Estimates for ideal, clean interfaces

crystal, functional, remark, result
Pt(001) on Ti-ended Ti2AlC(0001) (211 MAX structure), surrogate r2SCAN+rVV10, "this method has passed no lab check, and failed one on pairs that react", separation work 6.88 J m⁻²
I4/mmm TaNi2(001) on I4/mmm Y2BiO2(001), surrogate r2SCAN+rVV10, -, ideal work of separation (W_sep) 2.93 J m⁻²
PtSi(100) (Pnma)/CdSe(110) (F-43m), surrogate r2SCAN+rVV10, this method failed a lab check: work of separation, ideal work of separation (W_sep) 1.47 J m⁻²
MgAg(110) (Pm-3m)/Nb3B4(001) (Immm), surrogate r2SCAN+rVV10, -, ideal work of separation (W_sep) 2.72 J m⁻²
YMg(110) (Pm-3m)/Al2O3(100) (C2/m), surrogate r2SCAN+rVV10, this method failed a lab check: work of separation, ideal work of separation (W_sep) 0.72 J m⁻²
P-62m Pd2Ge(10-10) on P21/m Ir4Si5(10-1), surrogate r2SCAN+rVV10, -, ideal work of separation (W_sep) 3.3 J m⁻²
NbSi2(0001) (P6_222)/Ac(111) (Fm-3m), surrogate r2SCAN+rVV10, -, ideal work of separation (W_sep) 2.57 J m⁻²
MoN(10-11) (P6_3mc)/PtGe2(010) (Pnnm), surrogate r2SCAN+rVV10, -, ideal work of separation (W_sep) 2.23 J m⁻²
P-62m Pt2Ge(10-11) on Pm-3m RuAl(100), surrogate r2SCAN+rVV10, -, ideal work of separation (W_sep) 4.37 J m⁻²
WSi2(110)–Ta(110) interface, surrogate r2SCAN+rVV10, "this method has passed no lab check, and failed one on pairs that react", separation work 4.96 J m⁻²
Fm-3m PbS(111) on Pm-3m BaZrO3(100), surrogate r2SCAN+rVV10, -, ideal work of separation (W_sep) 0.8 J m⁻²
ZnO2H2(001) (P2_12_12_1)/GaN(10-10) (P6_3mc), surrogate r2SCAN+rVV10, -, ideal work of separation (W_sep) 1.87 J m⁻²
BeSe(110) (F-43m)/AcOBr(001) (P4/nmm), surrogate r2SCAN+rVV10, -, ideal work of separation (W_sep) 0.18 J m⁻²
Nb5N6(0001) (P6_3/mcm)/PdHg(110) (P4/mmm), surrogate r2SCAN+rVV10, -, ideal work of separation (W_sep) 2.42 J m⁻²
Cu(100) (Fm-3m)/LaRh(010) (Cmcm), surrogate r2SCAN+rVV10, -, ideal work of separation (W_sep) 2.28 J m⁻²
VRh3(110) (Pm-3m)/ZrCoBi(110) (F-43m), surrogate r2SCAN+rVV10, this method failed a lab check: work of separation, ideal work of separation (W_sep) 3.32 J m⁻²
Bi2Se3(0001) (R-3m)/ZrO2(110) (Fm-3m), surrogate r2SCAN+rVV10, -, ideal work of separation (W_sep) 0.52 J m⁻²
Na3P(0001) (P6_3/mmc)/MgO2H2(0001) (P-3m1), surrogate r2SCAN+rVV10, -, ideal work of separation (W_sep) 0.58 J m⁻²
PrPt2(100) (Fd-3m)/ScVO4(101) (I4_1/amd), surrogate r2SCAN+rVV10, this method failed a lab check: work of separation, ideal work of separation (W_sep) 1.88 J m⁻²
Fd-3m ZnRh2O4(100) on I4/mcm Ba3TiS5(001), surrogate r2SCAN+rVV10, -, ideal work of separation (W_sep) 1.44 J m⁻²
Cr3C2(001) (Pnma)/PdTe(10-10) (P6_3/mmc), surrogate r2SCAN+rVV10, -, ideal work of separation (W_sep) 2.3 J m⁻²
ZrSi(111)–Nb(110) interface, surrogate r2SCAN+rVV10, "this method has passed no lab check, and failed one on pairs that react", separation work 3.81 J m⁻²
MgPdF6(01-12) (R-3)/SiC(110) (F-43m), surrogate r2SCAN+rVV10, -, ideal work of separation (W_sep) 2.69 J m⁻²
Pmmn Ag3Sn(001) on I4/mmm NbGa3(001), surrogate r2SCAN+rVV10, -, ideal work of separation (W_sep) 1.99 J m⁻²
CaI2(0001) (P-3m1)/As2Te3(001) (C2/m), surrogate r2SCAN+rVV10, -, ideal work of separation (W_sep) 0.2 J m⁻²
MoP2(111) (Cmc2_1)/Li(110) (Im-3m), surrogate r2SCAN+rVV10, -, ideal work of separation (W_sep) 2.12 J m⁻²
P63/mmc RhTe(10-10) on P4/nmm BiOBr(001), surrogate r2SCAN+rVV10, this method failed a lab check: work of separation, ideal work of separation (W_sep) 0.24 J m⁻²
R-3m PdCoO2(01-12) on P-43n Ag3PO4(110), surrogate r2SCAN+rVV10, this method failed a lab check: work of separation, ideal work of separation (W_sep) 1.11 J m⁻²
Cmcm ZrSi2(010) on Pm-3m LaMg(110), surrogate r2SCAN+rVV10, -, ideal work of separation (W_sep) 2.85 J m⁻²
Al(100) (Fm-3m)/ZrGe(110) (Pnma), surrogate r2SCAN+rVV10, -, ideal work of separation (W_sep) 2.11 J m⁻²
MoN(10-10) (P6_3mc)/FeP2(101) (Pnnm), surrogate r2SCAN+rVV10, this method failed a lab check: work of separation, ideal work of separation (W_sep) 3.17 J m⁻²
PdTe(10-10) (P6_3/mmc)/RbNdO2(0001) (R-3m), surrogate r2SCAN+rVV10, this method failed a lab check: work of separation, ideal work of separation (W_sep) 0.45 J m⁻²